# Properties predicted by machine learning for real and hypothetical materials (not first-principles results)

Q: What does ML-r²SCAN give for hexagonal Mg₄RhRuGe₂ [P6̄m2, No. 187]?
A: The bulk modulus is 97 GPa.

Q: What does ML-r2SCAN+rVV10 give for a cubic MgAl₂O₄ (110)/tetragonal Sr₂ZnN₂ (110) stack (remark: this method failed a lab check)?
A: The work of separation is 1.42 J/m².

Q: What does ML-r²SCAN give for rhombohedral NbAlCo₃Cu₅Ru₂ [R3̄m, No. 166]?
A: The bulk modulus is 188 GPa.

Q: What does ML-r2SCAN+rVV10 give for amorphous 55Al₂O₃-45BaO (mol%) (remark: a learned potential made the glass)?
A: The formation energy is -3.25 eV/atom.